{"compound": "C8 Cu2 I6 La2 N4", "space_group": "P21/c", "method": "ML-r²SCAN + SOC", "bandgap (r2SCAN, SOC included) [eV]": 1.48}
{"compound": "Cl3 I1 Nb1", "space_group": "C2/m", "method": "ML-r²SCAN + SOC", "bandgap (r2SCAN, SOC included) [eV]": 1.07}
{"compound": "Br8 Cd1 Mg1 Na2 Xe1", "space_group": "P-1", "method": "ML-r²SCAN + SOC", "bandgap (r2SCAN, SOC included) [eV]": 2.33}
{"compound": "O4 Pd1 Sb4 Se2", "space_group": "P21", "method": "ML-r²SCAN + SOC", "bandgap (r2SCAN, SOC included) [eV]": 1.06}
{"compound": "Be1 Mg3 O4", "space_group": "P-43m", "method": "ML-r²SCAN + SOC", "bandgap (r2SCAN, SOC included) [eV]": 4.40}
{"compound": "C10H17Cl5OZrZn2", "space_group": "P-1", "method": "ML-r²SCAN + SOC", "bandgap (r2SCAN, SOC included) [eV]": 3.35}
{"compound": "Cs1 F6 Na1 Pt1", "space_group": "P312", "method": "ML-r²SCAN + SOC", "bandgap (r2SCAN, SOC included) [eV]": 3.12}
{"compound": "Cl2 H4 Hf1 Rb2", "space_group": "C2/m", "method": "ML-r²SCAN + SOC", "bandgap (r2SCAN, SOC included) [eV]": 3.16}